Machine-learning estimates, not calculations

Q: What does ML-predicted HSE06 hybrid DFT give for a beryllium–selenium defect pair (Be_{Mo}–Se_{S}) in 2H-MoS₂?
A: The association energy ((Be_{Mo}–Se_{S}) (q = -3) formed from Be_{Mo} (q = -3) + Se_{S} (q = 0), > 0 is attractive) is 0.07 eV.

Q: What does ML-predicted HSE06 hybrid DFT give for a tantalum–lithium defect pair (Ta_{Ga}–Liᵢ) in beta-Ga₂O₃?
A: The association energy (Fermi level at the host's own trapped hole's level, > 0 is attractive) is -0.7 eV.

Task: estimate the ML-predicted HSE06 hybrid DFT result for a potassium–hydrogen defect pair (K_{Mg}–Hᵢ) in MgO [Fm3̄m].
Answer: association energy ((K_{Mg}–Hᵢ) (q = +1) formed from K_{Mg} (q = 0) + Hᵢ (q = +1), > 0 is attractive) 0.6 eV

Task: estimate the ML-estimated HSE06 hybrid DFT result for an antimony–carbon defect pair (Sb_{Ge}–Cᵢ) in diamond-cubic Ge (remark: shallow levels aren't counted).
Answer: (0/−) CTL above the VBM 0.67 eV

Task: estimate the ML-predicted HSE06 hybrid DFT result for a carbon–carbon defect pair (C_{O}–C_{O}) in rutile GeO₂.
Answer: association energy ((C_{O}–C_{O}) (q = +5) formed from C_{O} (q = +2) + C_{O} (q = +3), > 0 is attractive) 3.05 eV

Task: estimate the ML-HSE06 hybrid DFT result for a selenium–potassium defect pair (Se_{S}–Kᵢ) in tungstenite (WS₂) [P6₃/mmc].
Answer: association energy (E_F = E_v + E_g/2, > 0 is attractive) -0.05 eV

Q: What does ML-HSE06 hybrid DFT give for P on Si's site next to Se on Ge's site in zinc-blende SiGe [F-43m] (an ordered alloy)?
A: The association energy ((P_{Si}–Se_{Ge}) (q = 0) formed from P_{Si} (q = +1) + Se_{Ge} (q = 0) + e⁻, > 0 is attractive) is 0.95 eV.

Task: estimate the ML-predicted r2SCAN meta-GGA result for yttrium diffusing interstitially in zinc-blende InP (charge state +3).
Answer: migration barrier 1.58 eV